According to ML-r2SCAN+rVV10 with HSE06 band edges, SnSb2Te4 (0001) (R-3m) on ZrCoBi (110) (F-43m) has a valence offset (film less substrate) of 0.29 eV.